Surrogate-model predictions

At the ML-r2SCAN level, Ru interstitial [+4] in tetragonal ZrO2 shows a long-range migration barrier of 2.79 eV.
At the surrogate HSE06 level, the Si_Hf-Li_i complex in monoclinic HfO2 (P21/c) shows a binding energy (Fermi level at mid-gap) of 0.9 eV.
According to ML-HSE06, the B_C-N_i pair in 4H-SiC (P63mc) has a pair binding energy (B_C(-1) + N_i(+1) → B_C–N_i(0)) of 1.85 eV.